orthorhombic CdHoKTe3 (No. 63), antisite Cd on the K sublattice (Cd_K), under the most favorable growth conditions for the defect / ML-r²SCAN+rVV10 with HSE06 band edges (remark: further charges may be stable) / formation energy (charge -1, Fermi level at VBM): 2.06 eV
rhombohedral F12GeRbRhZn (No. 160) / ML-r2SCAN meta-GGA / hole mass parallel to the c-axis: 25.3 mₑ
SiSe2(100)/HfS2(0001) interface / ML-r²SCAN+rVV10 with HSE06 band edges / CBO (SiSe2 relative to HfS2): 1.41 eV
orthorhombic BCl6H9K2O3 (No. 36) / ML-r²SCAN+rVV10 / hole mass parallel to the c-axis: 7.2 mₑ
P-62m Pd2Si(11-21) on Fm-3m RbBr(110) / ML-r²SCAN+rVV10 / dipole potential step across the interface: 1.58 eV
orthorhombic CaIrZn (No. 74) / ML-r2SCAN meta-GGA / stiffness coefficient c12: 64 GPa
rhombohedral Ba2Ca2Co6La4O19 (No. 166) / ML-r²SCAN+U / stiffness coefficient c11: 270 GPa
tetragonal Cu2GeZr (No. 123) / ML-r2SCAN meta-GGA / Re ε_r at 633 nm wavelength: 5.6
VNi2/GaP(001) metal-semiconductor junction / ML-r²SCAN with HSE06 band edges (remark: this method failed a lab check) / barrier height Φ_Bp: 1.03 eV
hexagonal BeDy3S7Sb (No. 173) / ML-r2SCAN meta-GGA / vibrational free energy at 200 K: 16.7 meV per atom
LiZn4Ga3 (P1) / ML-r2SCAN meta-GGA / stiffness coefficient c33: 112 GPa
orthorhombic ordered Hf0.5Zr0.5GeAu (No. 44) / ML-r2SCAN meta-GGA / cohesive energy of the solid: 5.06 eV per atom
triclinic Bi2O5S (No. 1) / ML-r²SCAN+rVV10 / estimated smallest valence-to-conduction band separation at the same k-point: 2.84 eV
tetragonal Ge3La2Pd4Y (No. 115) / ML-r2SCAN meta-GGA / solar absorptivity of the opaque material: 46.8 %
orthorhombic AgLaPdSr (No. 38) / ML-r2SCAN meta-GGA / absorptive part of the interband relative permittivity at 1.25 eV: 17.8
trigonal Ba3S2Te (No. 164), As incorporated on the Te sublattice (As_Te) / ML-r²SCAN+rVV10, against HSE06's band edges / deepest defect level measured from the nearest band edge: 1.03 eV
Ni3P(100) deposited on monoclinic Ga2O3(100) / ML-r²SCAN+rVV10 / dipole potential step across the interface: 0.34 eV
Sr2MgV2O8 (R-3m) / ML-r2SCAN meta-GGA / speed of longitudinal sound waves: 6.07 km/s
tetragonal AlFFr2H4 (No. 123) / ML-r2SCAN meta-GGA / cohesive energy of the solid: 2.77 eV per atom
orthorhombic BiBr2Cl2Cs2 (No. 64) / ML-r²SCAN+U+rVV10 shifted to the HSE06 gap / direct absorption edge (α = 10 μm⁻¹): 2.41 eV
orthorhombic CuNiS2 (No. 53), neutral missing Cu atom (V_Cu) / ML-r2SCAN meta-GGA / total magnetic moment change ΔM upon vacancy formation: 0.005 μ_B
cubic AlCr2Ni (No. 216) / ML-r2SCAN meta-GGA / saturation magnetization: 0.077 T
monoclinic Bi2N2Zr3 (No. 12) / ML-r²SCAN+rVV10 / intensity reflection coefficient at 450 nm: 47.4 %
tetragonal CaNiSb2 (No. 129) / ML-r²SCAN+rVV10 / absorptive part of the interband relative permittivity at 1 eV: 24.9